Q: What does ML-r²SCAN give for PaHoP<sub>2</sub> (P-42m, no. 111)?
A: The resistivity at 300 K is 25 μΩ cm.

Task: estimate the ML-r²SCAN+rVV10 with HSE06 band edges result for monolayer α-In2Se3 (octahedral In down) on Au(100) (remark: this method failed a lab check).
Answer: electron barrier -0.4 eV

Q: What does ML-HSE06 give for Mo<sub>2</sub>Sc<sub>4</sub>C<sub>3</sub>S<sub>3</sub> (C2/c, no. 15)?
A: The predicted band gap is 0.1 eV.

Q: What does ML-r²SCAN+rVV10 give for rhombohedral Ga<sub>7</sub>Te<sub>10</sub>(01-12) on 4H SiC(11-20) (remark: this method failed a lab check)?
A: The work of separation is 1.2 J/m².

Q: What does ML-r²SCAN give for Mo<sub>2</sub>SrO<sub>6</sub> (Pbcn, no. 60)?
A: The predicted band gap is 0.4 eV.

Task: estimate the ML-r²SCAN result for crystalline Mo<sub>3</sub>AlC<sub>4</sub> deposited on amorphous ZrO<sub>2</sub> (remark: a learned potential made the glass; this method failed a lab check).
Answer: effective work function 3.9 eV

Q: What does ML-r²SCAN+rVV10 give for Si-terminated Mo<sub>5</sub>Si<sub>3</sub>(110) with a NiAl(110) overlayer (remark: this method failed a lab check)?
A: The work of separation is 3.0 J/m².

Q: What does ML-HSE06 give for an arsenic self-interstitial in In<sub>2</sub>VO<sub>8</sub>As (Pmc2<sub>1</sub>, no. 26) (remark: further charges may be stable)?
A: The transition level above valence band (+1/0) is 3.6 eV.